Surrogate-model predictions

Crystal & Theory & Remark & Work per unit area to separate the interface into two free surfaces [J m⁻²] \\
\hline
P63/mmc Re(10-11) on P6/mmm SrAg5(0001) & ML-estimated r2SCAN+rVV10 & - & 3.1 \\
cubic ErMg(111)/rhombohedral alumina(01$\bar{1}$2) interface & ML-estimated r2SCAN+rVV10 & this method failed a lab check: work of separation & 2 \\